{"formula": "InBO3(10-11) [R-3c] on a ThO2(111) [Fm-3m] substrate", "xc": "ML-r2SCAN+rVV10", "remark": "this method failed a lab check", "work of separation (WoS) [J/m2]": 1.3}
{"formula": "LaGaO3(110) [Pnma] on a TaON(100) [P2_1/c] substrate", "xc": "ML-r2SCAN+rVV10", "remark": "this method failed a lab check", "work of separation (WoS) [J/m2]": 2.0}